Compound & Theory & E$_v$(AlAs) - E$_v$(PbTiO$_3$) [eV] \\
\hline
cubic AlAs(110)/tetragonal PbTiO$_3$(100) heterojunction & ML-r²SCAN+rVV10 with HSE06 band edges & 1.83 \\